Machine-learning estimates, not calculations

| compound | theory | remark | result |
|---|---|---|---|
| Ti8C5(01-12)/TiNiSn(110) | ML-r2SCAN+rVV10 | this method failed a lab check: work of separation | work per unit area to separate the interface into two free surfaces 3.43 J/m^2 |
| CrO2(100)/Sb2Te(0001) | ML-r2SCAN+rVV10 | - | work per unit area to separate the interface into two free surfaces 0.89 J/m^2 |
| ZnSe(100)/InS(100) | ML-r2SCAN+rVV10 | - | work per unit area to separate the interface into two free surfaces 0.44 J/m^2 |
| P63/m Si3N4(10-10) on R-3m Ba3As2O8(0001) | ML-r2SCAN+rVV10 | - | work per unit area to separate the interface into two free surfaces 1.77 J/m^2 |
| Po(100)/BaMg2Sb2(10-11) | ML-r2SCAN+rVV10 | this method failed a lab check: work of separation | work per unit area to separate the interface into two free surfaces 0.58 J/m^2 |
| Pnma PtSi(100) on P42/mnm TaO2(101) | ML-r2SCAN+rVV10 | - | work per unit area to separate the interface into two free surfaces 2.14 J/m^2 |
| Nb3Te(100)/ZrSe3(001) | ML-r2SCAN+rVV10 | this method failed a lab check: work of separation | work per unit area to separate the interface into two free surfaces 2.23 J/m^2 |
| monoclinic MoO2(10-1)/PdGe(011) | ML-r2SCAN+rVV10 | - | work per unit area to separate the interface into two free surfaces 0.96 J/m^2 |
| BaTe3(101)/tetragonal BaTiO3(210) | ML-r2SCAN+rVV10 | - | work per unit area to separate the interface into two free surfaces 0.96 J/m^2 |
| InTaO4(110)/TiPtGe(110) | ML-r2SCAN+rVV10 | - | work per unit area to separate the interface into two free surfaces 2.11 J/m^2 |
| I41md TaP(001) on P63/mmc C(0001) | ML-r2SCAN+rVV10 | - | work per unit area to separate the interface into two free surfaces 1.7 J/m^2 |
| P42/mnm TiO2(110) on C2/c Nb2O5(100) | ML-r2SCAN+rVV10 | - | work per unit area to separate the interface into two free surfaces 1.02 J/m^2 |
| Mo(100)/NdGa2(10-11) | ML-r2SCAN+rVV10 | - | work per unit area to separate the interface into two free surfaces 3.56 J/m^2 |
| Ir(111)/BaZnOS(010) | ML-r2SCAN+rVV10 | this method failed a lab check: work of separation | work per unit area to separate the interface into two free surfaces 1.42 J/m^2 |
| Ir(110)/Mn3Ga(001) | ML-r2SCAN+rVV10 | - | work per unit area to separate the interface into two free surfaces 5.17 J/m^2 |
| Fe2B(101)/CuAl2(101) | ML-r2SCAN+rVV10 | - | work per unit area to separate the interface into two free surfaces 3.41 J/m^2 |
| NiTe2(0001)/Sm(0001) | ML-r2SCAN+rVV10 | - | work per unit area to separate the interface into two free surfaces 2.15 J/m^2 |
| P63/mmc Mo2GaC(0001) on P63/mmc BaNiO3(10-10) | ML-r2SCAN+rVV10 | this method failed a lab check: work of separation | work per unit area to separate the interface into two free surfaces 2.5 J/m^2 |
| Fm-3m Ni(110) on I4/mmm VNi3(101) | ML-r2SCAN+rVV10 | - | work per unit area to separate the interface into two free surfaces 5.5 J/m^2 |
| Pt(111)/Ni2Si(100) stack | ML-r2SCAN+rVV10 | this method has passed no lab check, and failed one on pairs that react | reversible work per unit area to separate the interface into two free surfaces 3.98 J/m^2 |
| Ir3Si4(100)/TiAl3(001) | ML-r2SCAN+rVV10 | - | work per unit area to separate the interface into two free surfaces 3.56 J/m^2 |
| ZrSi2(001)/Ge2Sb2Te5(0001) | ML-r2SCAN+rVV10 | this method failed a lab check: work of separation | work per unit area to separate the interface into two free surfaces 0.7 J/m^2 |
| Cmcm VB(010) on Pm-3m TiTc(111) | ML-r2SCAN+rVV10 | - | work per unit area to separate the interface into two free surfaces 5.45 J/m^2 |
| Cmcm ScSi(010) on R-3m RbNdSe2(10-11) | ML-r2SCAN+rVV10 | this method failed a lab check: work of separation | work per unit area to separate the interface into two free surfaces 0.68 J/m^2 |
| LaS(100)/LiTl(110) | ML-r2SCAN+rVV10 | - | work per unit area to separate the interface into two free surfaces 0.89 J/m^2 |
| P4/mmm TiAl(001) on R-3m CuAlO2(11-20) | ML-r2SCAN+rVV10 | this method failed a lab check: work of separation | work per unit area to separate the interface into two free surfaces 2.53 J/m^2 |
| TiAlN2(110) [rock salt (100)]/CsF(100) | ML-r2SCAN+rVV10 | this method failed a lab check: work of separation | work per unit area to separate the interface into two free surfaces 0.89 J/m^2 |
| Bi2GeO5(100)/SrWO4(001) | ML-r2SCAN+rVV10 | - | work per unit area to separate the interface into two free surfaces 1.06 J/m^2 |
| Fd-3m HfW2(111) on Pbcm PbO(100) | ML-r2SCAN+rVV10 | this method failed a lab check: work of separation | work per unit area to separate the interface into two free surfaces 1.44 J/m^2 |
| cubic La(100)/Mo2B(211) | ML-r2SCAN+rVV10 | - | work per unit area to separate the interface into two free surfaces 3.16 J/m^2 |
| Ti2N(111)/KAuO2(011) | ML-r2SCAN+rVV10 | this method failed a lab check: work of separation | work per unit area to separate the interface into two free surfaces 5.18 J/m^2 |
| KNbO3(010)/SrHfO3(001) | ML-r2SCAN+rVV10 | - | work per unit area to separate the interface into two free surfaces 2.9 J/m^2 |